# Properties predicted by machine learning for known or invented materials (not first-principles results)

formula & theory & remark & static relative permittivity \\
\hline
glassy WO$_{1.595}$N$_{0.937}$ & ML-r2SCAN meta-GGA & a learned potential made the glass & 17 \\